Estimates, from a fitted model

Columns: ML-estimated Debye temperature [K]; ML-estimated enthalpy of formation ΔH_f [eV/atom]; ML-estimated melting point [kelvins]
Cu$_4$Sb$_5$S$_{10}$, 255 -0.32 790
LaO$_{13}$, 242 -0.50 490
As$_2$Rh$_3$S$_2$, 315 -0.54 1300
La3Cu, 152 -0.11 890
Mn$_2$SiRh, 409 -0.47 1700
Cu$_{0.05}$ZrTe$_{2.76}$S$_{0.24}$ [P2$_1$/m, No. 11], 187 -0.90 1400
SrMnPt2, 207 -0.67 1600
Gd$_{11}$Sn$_9$Bi$_4$, 204 -0.88 1700